Machine-learning estimates, not calculations

[ML-estimated r2SCAN+rVV10] monoclinic TaSe₃ (001) on cubic TiCoSb (110) (remark: this method failed a lab check: work of separation): work of separation W_sep = 1.4 J m⁻²